Neural-network predictions for known or invented materials (not simulated directly)

ML-r²SCAN run on amorphous Al61Si28Sr11 oxynitride with 8% N (remark: a learned potential made the glass) finished: estimated bandgap energy with band tails included = 3.70 eV
ML-r2SCAN+D3 run on amorphous S₄₅Se₃₂As₂₃ (remark: a learned potential made the glass) finished: estimated bandgap without tail states = 1.88 eV
ML-r2SCAN+D3 run on amorphous Si14Ga17As4Te65 (remark: a learned potential made the glass) finished: estimated bandgap without tail states = 1.16 eV
ML-HSE run on amorphous Ge₀.₅₆Al₀.₃₉Y₀.₀₅O₁.₂₉N₀.₃₂ (remark: a learned potential made the glass) finished: estimated bandgap energy with band tails included = 3.93 eV